Crystal & Symmetry & Theory & Plasma frequency [eV] \\
\hline
Mg3PtAl4 & Pmmm & ML-DFT (r2SCAN) & 6.66 \\
ScPd$_{14}$Zn & P4/mmm & ML-DFT (r2SCAN) & 4.28 \\